formula; symmetry; case; functional; result
Cd2NiTeO6; P21/c; (10-1) surface; ML-RPBE; E_ads(H) from RPBE -0.85 eV
Na2Ga2Si5; C2/c; neutral vacant silicon site, at the Si-rich extreme; ML-r2SCAN; formation energy 1.61 eV